Crystal & Space group & Functional & Work function [eV] \\
\hline
HfMnRe (211) & Imma & ML-r²SCAN & 4.09 \\
Ca$_{5}$Au$_{9}$ (0001) & R-3m & ML-r²SCAN & 3.11 \\
Sc$_{2}$SiAs (111) & Cmcm & ML-r²SCAN & 4.02 \\
CaB (201) & Pmma & ML-GGA-PBEsol & 2.85 \\